I41/a CaWO4(001) on I41/a BaMoO4(001) was studied in ML-r2SCAN+rVV10 with HSE06 band edges, where its valence band offset of the film with respect to the substrate equals 0.04 eV.
a film of cubic CaO(100) on monoclinic Ga2O3(100) was studied in ML-r2SCAN+rVV10 with HSE06 band edges, where its valence band offset of the film with respect to the substrate equals 1.17 eV.
I4/mmm Sr3Ti2O7(001) on R-3m Bi2Se3(0001) was studied in ML-r2SCAN+rVV10 with HSE06 band edges, where its valence band offset of the film with respect to the substrate equals 0.39 eV.
a film of orthorhombic CoAsS(010) on cubic CdTe(110) was studied in ML-r2SCAN+rVV10 with HSE06 band edges, where its valence band offset of the film with respect to the substrate equals -0.16 eV.
Within ML-r2SCAN+rVV10 with HSE06 band edges, a film of hexagonal WS2(0001) on trigonal BaMg2P2(0001) is found to have a valence band offset of the film with respect to the substrate of -0.74 eV.
P63/m Ba4Ta2O9(0001) on P42/mnm MgF2(100), fit 2 was studied in ML-r2SCAN+rVV10 with HSE06 band edges, where its valence band offset of the film with respect to the substrate equals 6.42 eV.
Within ML-r2SCAN+rVV10 with HSE06 band edges, a film of tetragonal BaTiO3(100) on orthorhombic TaVO5(010) is found to have a valence band offset of the film with respect to the substrate of 1.17 eV.
Within ML-r2SCAN+rVV10 with HSE06 band edges, a film of MoSi2-type OsAl2(110) on rhombohedral NaErS2(0001) (remark: 4f levels left out) is found to have a valence band offset of the film with respect to the substrate of -0.04 eV.
Within ML-r2SCAN+rVV10 with HSE06 band edges, a film of monoclinic As2Te3(100) on tetragonal CuGaSe2(110), coincidence cell 2 is found to have a valence band offset of the film with respect to the substrate of 0.10 eV.
a film of cubic PbTe(100) on α-ZnAl2S4(100) was studied in ML-r2SCAN+rVV10 with HSE06 band edges, where its valence band offset of the film with respect to the substrate equals 2.23 eV.
a film of antifluorite Li2O(111) on C-type Lu2O3(110) was studied in ML-r2SCAN+rVV10 with HSE06 band edges, where its valence band offset of the film with respect to the substrate equals 0.15 eV.
Within ML-r2SCAN+rVV10 with HSE06 band edges, C2/c Y2MoO6(010) on Fm-3m CaS(100) is found to have a valence band offset of the film with respect to the substrate of -1.57 eV.
Within ML-r2SCAN+rVV10 with HSE06 band edges, a film of 6H SiC(0001)B on monoclinic ScNbO4(110), coincidence cell 2 is found to have a valence band offset of the film with respect to the substrate of 2.62 eV.
Within ML-r2SCAN+rVV10 with HSE06 band edges, a film of tetragonal CaHI(001) on orthorhombic Sr3Sn2O7(100) is found to have a valence band offset of the film with respect to the substrate of -1.16 eV.
Within ML-r2SCAN+rVV10 with HSE06 band edges, a film of tetragonal AgGaS2(101) on tetragonal ScPO4(100) is found to have a valence band offset of the film with respect to the substrate of 3.24 eV.
Within ML-r2SCAN+rVV10 with HSE06 band edges, a film of perovskite GdScO3(001) on cubic AlP(110) (remark: 4f levels left out) is found to have a valence band offset of the film with respect to the substrate of -2.01 eV.